Compound; Symmetry; System; Theory; Remark; Result
Sb(0001) on Zr-ended SrZrO3(010) (orthorhombic perovskite structure); -; -; ML-r2SCAN+rVV10 with HSE06 band edges; -; n-SBH 2.88 eV
amorphous (HfO2)0.52(ZrO2)0.35(TeO2)0.13; -; -; ML-r2SCAN with HSE06's shift; "a learned potential made the glass; this method failed a lab check"; predicted Tauc band gap 4.46 eV
potassium metaantimonate–LaxY1−xScO3 (x = 0.5) heterointerface, (001) orientation, at the in-plane lattice constant of Ba0.5Sr0.5HfO3; -; -; an ML model of a dielectric-dependent hybrid+SOC; this method failed a lab check; VBM of KSbO3 relative to La0.5Y0.5ScO3 -0.09 eV
amorphous (Ta2O5)0.527(ZrO2)0.321(TiO2)0.153; -; -; ML-r2SCAN with HSE06's shift; "a learned potential made the glass; this method failed a lab check"; predicted Tauc band gap 4.55 eV
triclinic ScSeTe4·5H2O; P-1; (016)-oriented surface; ML-r2SCAN+rVV10; -; surface energy 0.29 J/m²
tetragonal dimagnesium silicate; I4/mmm; -; ML-PBEsol+U; -; total (electronic + ionic) dielectric constant 18.8
amorphous Si0.72Ti0.21Y0.07O1.631N0.222; -; -; ML-r2SCAN; a learned potential made the glass; energy of formation per atom -2.74 eV per atom
cubic manganese disulphide; Pa-3; -; ML-r2SCAN; without LO-TO splitting; maximum zone-center phonon frequency (no LO-TO splitting) 466 cm-1
monoclinic Ca5Fe5CuGe5Ru; Cm; -; ML-r2SCAN; -; predicted band-gap energy 0.00 eV
triclinic RhCoNaS4; P1; (001)-oriented surface; ML-r2SCAN; -; E_vac − EF 3.64 eV
crystalline IrWC2 on top of amorphous alumina; -; -; ML-r2SCAN; a learned potential made the glass; unrelaxed work of adhesion 1.17 J/m²
amorphous (Y2O3)0.85(Nb2O5)0.15; -; -; ML-r2SCAN with HSE06's shift; "a learned potential made the glass; this method failed a lab check"; predicted Tauc band gap 4.58 eV
tetragonal SnK4Sb2Se; I-42m; -; ML-r2SCAN+rVV10; -; shear modulus of elasticity 10.0 GPa
erbium dihydride/Ga2AsP(110) contact; -; -; ML-r2SCAN; -; interfacial energy γ 0.13 J/m²
TaNb on top of amorphous hafnium oxide; -; -; ML-r2SCAN; a learned potential made the glass; unrelaxed work of adhesion 3.23 J/m²
triclinic V12PtMg5O36; P-1; -; ML-r2SCAN; -; bulk elastic modulus 74 GPa